Calculated results with some random noise added

According to approximate HSE06 hybrid DFT, a F-on-O substitution paired with an interstitial H atom (F(O)–H(i)) in magnesium oxide (MgO) has a binding energy of the complex (F(O) (q = +1) + H(i) (q = -1) → (F(O)–H(i)) (q = 0), energy cost of separating the pair) of 1.89 eV.